Estimates for ideal, clean interfaces

- ThIr5(10-10)/Pt2Si3(0001): ML-r2SCAN+rVV10 work of separation 4.1 J m-2
- bcc W(110)/LuMg(111): ML-r2SCAN+rVV10 work of separation 3.2 J m-2
- F-43m GaAs(111)A on R-3m Sr2NI(0001): ML-r2SCAN+rVV10 work of separation 0.5 J m-2
- Pnma SrIn2O4(001) on F-43m CdTe(100): ML-r2SCAN+rVV10 work of separation 0.7 J m-2
- Os(0001) on Sn-ended Ti2SnC(0001) (211 MAX structure): ML-r2SCAN+rVV10 (remark: this method has passed no lab check, and failed one on pairs that react) work of separation 3.7 J m-2
- Ti3Al(10-10)/RbCaF3(100): ML-r2SCAN+rVV10 (remark: this method failed a lab check: work of separation) work of separation 1.4 J m-2
- P4/nmm CaHBr(001) on Pnma BaCO3(101): ML-r2SCAN+rVV10 work of separation 0.2 J m-2
- P42/mnm RuO2(101) on Fm-3m NbN(100): ML-r2SCAN+rVV10 work of separation 2.7 J m-2